Learned estimates of DFT results for possibly hypothetical materials (not first-principles results)

interface between Tl (0001) and Ta3N5 (110) (pseudobrookite structure) / ML-r²SCAN+rVV10 (remark: this method failed a lab check) / work of interfacial separation per unit area 0.72 J/m2
interface between V (110) and O-terminated PtCoO2 (0001) (delafossite structure) / ML-r²SCAN+rVV10 (remark: this method failed a lab check) / work of interfacial separation per unit area 5.48 J/m2
Tl(0001) on PtSi(210) (MnP structure) / ML-r²SCAN+rVV10 (remark: this method failed a lab check) / work of interfacial separation per unit area 1.43 J/m2
Pd(111) on TaC(001) (rock salt structure) / ML-r²SCAN+rVV10 (remark: this method failed a lab check) / work of interfacial separation per unit area 3.34 J/m2
interface between K (110) and Al2O3 (0001) (corundum structure) / ML-r²SCAN+rVV10 (remark: this method failed a lab check) / work of interfacial separation per unit area 0.93 J/m2
Fe(110) on ZnTiO3(0001) (ilmenite structure) / ML-r²SCAN+rVV10 (remark: this method failed a lab check) / work of interfacial separation per unit area 1.46 J/m2
interface between Ga (010) and HfO2 (−111) (baddeleyite structure) / ML-r²SCAN+rVV10 (remark: this method failed a lab check) / work of interfacial separation per unit area 0.85 J/m2
interface between Ni (111) and N-terminated Ti3AlN (001) (antiperovskite structure) / ML-r²SCAN+rVV10 (remark: this method failed a lab check) / work of interfacial separation per unit area 3.76 J/m2
interface between Pd (001) and CoSi2 (110) (fluorite structure) / ML-r²SCAN+rVV10 (remark: this method failed a lab check) / work of interfacial separation per unit area 4.39 J/m2
Ti(0001) on BaWO4(001) (scheelite structure) / ML-r²SCAN+rVV10 (remark: this method failed a lab check) / work of interfacial separation per unit area 2.19 J/m2
interface between CuZn (110) and LaInO3 (010) (orthorhombic perovskite structure) / ML-r²SCAN+rVV10 (remark: this method failed a lab check) / work of interfacial separation per unit area 2.04 J/m2
interface between Bi (0001) and N-terminated Ta2N (−12−11) (ε-Fe2N structure) / ML-r²SCAN+rVV10 (remark: this method failed a lab check) / work of interfacial separation per unit area 1.25 J/m2
interface between Ag (111) and MgF2 (100) (rutile structure) / ML-r²SCAN+rVV10 (remark: this method failed a lab check) / work of interfacial separation per unit area 0.32 J/m2
Cu(001) on Si2N2O(010) (sinoite structure) / ML-r²SCAN+rVV10 (remark: this method failed a lab check) / work of interfacial separation per unit area 1.86 J/m2
interface between V (110) and Co-terminated CoSi (111) (FeSi structure) / ML-r²SCAN+rVV10 (remark: this method failed a lab check) / work of interfacial separation per unit area 4.77 J/m2
interface between Sr (001) and B-terminated ZrB2 (0001) (aluminium diboride structure) / ML-r²SCAN+rVV10 (remark: this method failed a lab check) / work of interfacial separation per unit area 3.22 J/m2
interface between Cu (111) and V2C (111) (ζ-Fe2N structure) / ML-r²SCAN+rVV10 (remark: this method failed a lab check) / work of interfacial separation per unit area 3.14 J/m2
interface between Os (0001) and ZnAl2O4 (001) (spinel structure) / ML-r²SCAN+rVV10 (remark: this method failed a lab check) / work of interfacial separation per unit area 1.09 J/m2
interface between Zr (0001) and C (110) (diamond structure) / ML-r²SCAN+rVV10 (remark: this method failed a lab check) / work of interfacial separation per unit area 5.60 J/m2
interface between CuPd (110) and Si3N4 (10−10) (β-silicon nitride structure) / ML-r²SCAN+rVV10 (remark: this method failed a lab check) / work of interfacial separation per unit area 2.30 J/m2
CuPd(110) on CaO(110) (rock salt structure) / ML-r²SCAN+rVV10 (remark: this method failed a lab check) / work of interfacial separation per unit area 1.70 J/m2
La(111) on LaInO3(100) (orthorhombic perovskite structure) / ML-r²SCAN+rVV10 (remark: this method failed a lab check) / work of interfacial separation per unit area 2.84 J/m2
interface between AgMg (110) and Mg-terminated KMgF3 (001) (cubic perovskite structure) / ML-r²SCAN+rVV10 (remark: this method failed a lab check) / work of interfacial separation per unit area 0.55 J/m2
interface between Al (111) and TiSi (210) (FeB structure) / ML-r²SCAN+rVV10 (remark: this method failed a lab check) / work of interfacial separation per unit area 2.18 J/m2